Q: What does ML-r2SCAN with spin–orbit coupling give for Ba4NaSb3S12 (space group Im-3m)?
A: The spin-orbit-induced spin splitting in the valence band is 0.0 meV.

Task: estimate the ML-DFT-HSE06 result for CaAs2H8 (space group P42nm).
Answer: sub-bandgap reflectance 0.09

Task: estimate the ML-r2SCAN+U+rVV10 result for Re3MnCl8 (space group P-3m1).
Answer: FM stabilisation energy against the most favourable competing order -3 meV per magnetic atom

Task: estimate the ML-DFT-r2SCAN result for Zn3Pd4Sc2 (space group C2/m).
Answer: minimum unscreened plasma energy over polarizations 3.4 eV

Q: What does ML-DFT-r2SCAN give for TcGaCr3Ba2Sb3 (space group I4/mmm)?
A: The elastic stiffness constant C11 is 105 GPa.

Task: estimate the ML-DFT-r2SCAN result for CdAg2GeTe2S2 (space group C2).
Answer: maximum phonon frequency 368 1/cm

Task: estimate the ML-DFT-r2SCAN result for HgLi2OI2 (space group Cmc21).
Answer: Eg (r2SCAN, no SOC) 2.9 eV

Q: What does ML-r2SCAN+rVV10 with HSE06 band edges give for the hexagonal PbI2(0001) [4H polytype]/cubic AlAs(110) heterojunction?
A: The conduction band offset Ec(PbI2) − Ec(AlAs) is -0.7 eV.

Task: estimate the ML-DFT-r2SCAN result for Ba2DyAsS6 (space group Fm-3m).
Answer: elastic stiffness constant C12 38 GPa

Task: estimate the ML-r2SCAN+rVV10 and r2SCAN result for ordered Cd0.2Zn0.8Te (space group P1).
Answer: average LO phonon energy 24 meV

Q: What does ML-r2SCAN+rVV10 give for Sn3Hf3LaS11 (space group P21/m)?
A: The bulk resistivity times mean free path along the axis where the product is largest is 432 ×10⁻¹⁶ Ω m².

Q: What does ML-DFT-r2SCAN give for Sr6Ge2Mo2F17 (space group C222)?
A: The Js is 0.06 T.